ML estimates for real and hypothetical materials:

Calculations on CaSc₂O₄ in C2/m, no. 12 (T/K = 300) with ML-r2SCAN yield a lattice contribution to thermal conductivity in the isotopically pure limit of 8 W m⁻¹ K⁻¹.
With ML-r2SCAN, we obtain for YNbO₄ in P2/c, no. 13 (T/K = 300) a lattice contribution to thermal conductivity in the isotopically pure limit of 6 W m⁻¹ K⁻¹.
Calculations on Rb₂NiO₂ in Immm, no. 71 with ML-r2SCAN yield an average lattice thermal conductivity κL at 300 K without isotope scattering (Boltzmann transport equation, r2SCAN) of 5 W m⁻¹ K⁻¹.
Calculations on Sc₂ON₂H₂ in P3̄m1, no. 164 (T/K = 300) with ML-r2SCAN yield a lattice contribution to thermal conductivity in the isotopically pure limit of 13 W m⁻¹ K⁻¹.
With ML-r²SCAN+rVV10, we obtain for Zr₂Ga₂Sn₂O₁₁ in P2, no. 3 an average lattice thermal conductivity κL at 300 K without isotope scattering (Boltzmann transport equation, r2SCAN) of 8 W m⁻¹ K⁻¹.
With ML-r2SCAN, we obtain for HgTaF₆ in Cmc2₁, no. 36 (T/K = 300) a lattice contribution to thermal conductivity in the isotopically pure limit of 0.6 W m⁻¹ K⁻¹.
With ML-r2SCAN, we obtain for Rb₂CuAlSn₄ in Cc, no. 9 (temperature: 300) an average lattice thermal conductivity κL at 300 K without isotope scattering (Boltzmann transport equation, r2SCAN) of 0.7 W m⁻¹ K⁻¹.
With ML-r2SCAN, we obtain for PbGe₆O₁₂ in P6̄2m, no. 189 (temperature: 300) an average lattice thermal conductivity κL at 300 K without isotope scattering (Boltzmann transport equation, r2SCAN) of 2.3 W m⁻¹ K⁻¹.
Calculations on Na2Si7As6 in C2/m with ML-r²SCAN+rVV10 yield an average lattice thermal conductivity κL at 300 K without isotope scattering (Boltzmann transport equation, r2SCAN) of 2.1 W m⁻¹ K⁻¹.
With ML-r²SCAN+rVV10, we obtain for La₂YSb₃Te₉ in P1̄, no. 2 (T/K = 300) a lattice contribution to thermal conductivity in the isotopically pure limit of 0.8 W m⁻¹ K⁻¹.
With ML-r²SCAN+U, we obtain for Zn₂MnF₆ in P6₃mc, no. 186 (T/K = 300) a lattice contribution to thermal conductivity in the isotopically pure limit of 4 W m⁻¹ K⁻¹.
With ML-r2SCAN, we obtain for Rb2ZrF6 in P-62m (at 300 K) a lattice contribution to thermal conductivity in the isotopically pure limit of 1.4 W m⁻¹ K⁻¹.